Ga3Fe8V4Si in No. 87 by ML-r²SCAN → ωp 2.5 eV
CaCo2As2 in I4/mmm by ML-r²SCAN → ωp 4.0 eV
K2Ge3As3 in P-6m2 by ML-r²SCAN+rVV10 → ωp 2.4 eV
IrCuSrP2 in No. 119 by ML-r²SCAN → ωp 4.4 eV
MnCu4Zn in I4mm by ML-r²SCAN → ωp 6.6 eV
Au9Mo8Sn3Al2 in No. 189 by ML-r²SCAN, from the Fermi surface → mean intraband plasma frequency 2.5 eV
Ag4Mg9Li2Sr3 in No. 123 by ML-r²SCAN → ωp 4.9 eV
Pd4OsIr4Fe3 in No. 35 by ML-r²SCAN → ωp 3.3 eV
ZnCa12Sr3 in No. 123 by ML-r²SCAN → ωp 2.9 eV
Co8Ga20LaBa3 in No. 47 by ML-r²SCAN → ωp 2.1 eV
InRh2Nb8 in No. 12 by ML-r²SCAN → ωp 3.1 eV
YTiO2 in Cm by ML-r²SCAN+U → ωp 1.1 eV